Machine-learning estimates, not calculations

estimated HSE run on 4H-SiC (space group P63mc), Ti on Si's site next to interstitial vanadium (V, which isn't a vacancy) (remark: shallow levels aren't counted) finished: transition level above valence band (+3/+2) = 0.53 eV